Machine-learning estimates, not calculations

ML-HSE predicts that the $\mathrm{Sn_{Zr}}$–$\mathrm{Sc_{Zr}}$ center in monoclinic zirconium dioxide (P2$_1$/c) has a binding energy (positive if they attract) (Sc_Zr(0) + Sn_Zr(0) → Sc_Zr–Sn_Zr(0)) of 0.13 eV.
surrogate HSE gives Ca on Zn's site next to Fe on Zn's site in InGaZnO4 (P2/m) (an ordered alloy) a binding energy (positive if they attract) (Ca_Zn(+1) + Fe_Zn(+1) → Ca_Zn–Fe_Zn(+2)) of 0.11 eV.
ML-estimated HSE gives the $\mathrm{Ru_{C}}$–$\mathrm{Be_{C}}$ center in β-silicon carbide a binding energy (positive if they attract) (Fermi level at the conduction band's bottom) of 1.41 eV.
estimated HSE predicts that the $\mathrm{La_{Ga}}$–$\mathrm{F_{N}}$ center in gallium nitride (GaN) has a binding energy (positive if they attract) (F_N(+2) + La_Ga(0) → F_N–La_Ga(+2)) of 0.74 eV.
ML-estimated HSE predicts that Mn on Al's site next to interstitial Na in wurtzite AlN (P63mc) has a binding energy (positive if they attract) (Fermi level at the conduction band's bottom) of 0.81 eV.
surrogate HSE gives the $\mathrm{V_{O}}$–$\mathrm{N_{O}}$ center in polar orthorhombic hafnia (Pca2$_1$) a binding energy (positive if they attract) (N_O(+3) + v_O(+2) → N_O–v_O(+5)) of -0.38 eV.
ML-estimated HSE predicts that C on Si's site next to Cu on Si's site in diamond cubic Si (Fd-3m) has a binding energy (positive if they attract) (Fermi level at mid-gap) of 0.61 eV.
surrogate HSE predicts that the $\mathrm{N_{O}}$–$\mathrm{Ca_{Hf}}$ center in ordered Hf$_{0.5}$Zr$_{0.5}$O$_2$ (Pc) (an ordered alloy) has a binding energy (positive if they attract) (Ca_Hf(-2) + N_O(+2) → Ca_Hf–N_O(0)) of 1.11 eV.
surrogate HSE predicts that the $\mathrm{O_{i}}$–$\mathrm{Cd_{Sn}}$ center in rutile tin dioxide (P4$_2$/mnm) has a binding energy (positive if they attract) (Fermi level at the conduction band's bottom) of -0.24 eV.
surrogate HSE gives the $\mathrm{Co_{i}}$–$\mathrm{V_{Ge}}$ center in germanium (Ge) a binding energy (positive if they attract) (v_Ge(-1) + Co_i(+1) → v_Ge–Co_i(0)) of 1.26 eV.
ML-HSE predicts that Ga on B's site next to interstitial C in BN (F-43m) has a binding energy (positive if they attract) (Ga_B(0) + C_i(+2) → Ga_B–C_i(+2)) of 0.43 eV.
surrogate HSE gives the $\mathrm{Nb_{Si}}$–$\mathrm{N_{O}}$ center in quartz (silica) (P3$_2$21) a binding energy (positive if they attract) (N_O(-1) + Nb_Si(0) → N_O–Nb_Si(-1)) of 0.41 eV.